Estimated by a model fitted to DFT

At the ML-predicted HSE06 level, C on interstitial sites in charge state +2 in quartz-type GeO2 shows a migration enthalpy of 1.35 eV.

According to ML-predicted HSE06, Pt(i) in the +4 charge state in ZrSiO4 (zircon-type) has a kinetic barrier to long-range diffusion of 1.56 eV.

At the surrogate r2SCAN level, P migration by the vacancy mechanism in Al2O3 [R-3c] (corundum, on O's site, paired with a vacancy of O, charge 0) shows a long-range migration barrier of 3.91 eV.

According to ML-r2SCAN, the -5 state of the Al_Zr–V_Zr complex in ZrO2 [P21/c] (monoclinic) has an activation energy for migration of 2.2 eV.

According to estimated r2SCAN, vacancy-mediated Ga diffusion in Ge [Fd-3m] (diamond-cubic, on Ge's site, paired with a vacancy of Ge, charge +1) has an activation energy for migration of 1.08 eV.

At the estimated HSE06 level, interstitial N in the +1 charge state in monoclinic HfO2 shows a migration energy of 2.61 eV.

At the surrogate r2SCAN level, the Hf interstitial with charge +1 in SiC [P63mc] (4H) shows a migration enthalpy of 2.08 eV.

At the ML-predicted HSE06 level, the As interstitial in the +5 charge state in rhombohedral LiTaO3 shows an activation energy for migration of 3.37 eV.

At the ML-HSE06 level, the Se interstitial in the +2 charge state in TiO2 (rutile) shows a long-range migration barrier of 1.09 eV.

According to ML-predicted r2SCAN, migration of interstitial Ru in ZnSe [F-43m] (zinc-blende, charge +3) has a migration energy of 1.07 eV.

At the ML-estimated r2SCAN level, Nb migration by the interstitial mechanism in BAs [F-43m] (zinc-blende, charge 0) shows a migration enthalpy of 2.79 eV.

At the ML-estimated r2SCAN level, Co_i [+3] in bixbyite Sc2O3 shows a rate-limiting migration barrier of 2.18 eV.

At the ML-estimated r2SCAN level, mobile interstitial Pt in charge state +2 in litharge-type SnO shows an activation energy for migration of 1.11 eV.

At the ML-r2SCAN level, vacancy-mediated nitrogen diffusion in TiSi2 [Fddd] (C54, on Si's site, paired with a vacancy of Si) shows a diffusion barrier of 1.14 eV.

According to estimated r2SCAN, Ru_int, q = +2 in zinc-blende InP has a migration barrier of 1.29 eV.